Machine-learning estimates, not calculations

| formula | method | remark | work of separation [J/m²] |
|---|---|---|---|
| hexagonal CdSe (11-20) with a tetragonal ZrS (001) overlayer | ML-predicted r2SCAN+rVV10 | this method failed a lab check: work of separation | 0.58 |
| Fm-3m Au(111) on P2/c LuTaO4(010) | ML-predicted r2SCAN+rVV10 | this method failed a lab check: work of separation | 0.47 |
| P-3m1 Sc2C(01-11) on Pnnm CuSe2(001) | ML-predicted r2SCAN+rVV10 | - | 3.09 |
| hexagonal SrPd5 (0001) with a hexagonal Ti2GaC (0001) overlayer | ML-predicted r2SCAN+rVV10 | - | 5.34 |
| Ga-terminated 211 MAX-structured Ti2GaC (0001) covered by Al3Sc (111) | ML-predicted r2SCAN+rVV10 | this method has passed no lab check, and failed one on pairs that react | 2.47 |
| tetragonal CuBSe2 (103) with a cubic TaIr3 (111) overlayer | ML-predicted r2SCAN+rVV10 | this method failed a lab check: work of separation | 1.78 |
| cubic Rb2TeCl6 (111) with a rhombohedral Bi2Se3 (0001) overlayer | ML-predicted r2SCAN+rVV10 | - | 0.22 |
| R-3c NdAlO3(01-12) on I-42m Cu2HgSiTe4(001) | ML-predicted r2SCAN+rVV10 | - | 0.85 |
| orthorhombic RuB2 (110) with a hexagonal Pd2Si (10-10) overlayer | ML-predicted r2SCAN+rVV10 | - | 3.28 |
| tetragonal AgAlS2 (110) with a NaCl-type HoS (100) overlayer | ML-predicted r2SCAN+rVV10 | this method failed a lab check: work of separation | 1.09 |
| Fe(110) on WO3(−101) (monoclinic tungsten trioxide structure) | ML-predicted r2SCAN+rVV10 | this method failed a lab check: a work of adhesion's change between two substrates | 1.31 |
| Nb-terminated 211 MAX-structured Nb2AlC (0001) covered by Pb (111) | ML-predicted r2SCAN+rVV10 | this method has passed no lab check, and failed one on pairs that react | 2.7 |
| cubic BaMoO3 (100) with a bcc Cs (100) overlayer | ML-predicted r2SCAN+rVV10 | - | 0.87 |
| β′-NbRu (111) with an α-Ga (001) overlayer | ML-predicted r2SCAN+rVV10 | - | 3.88 |
| I4/mcm TiSb2(110) on P6/mmm VB2(10-11) | ML-predicted r2SCAN+rVV10 | - | 2.14 |
| cubic Li2AgSb (110) with a L12 NbRh3 (100) overlayer | ML-predicted r2SCAN+rVV10 | this method failed a lab check: work of separation | 2.82 |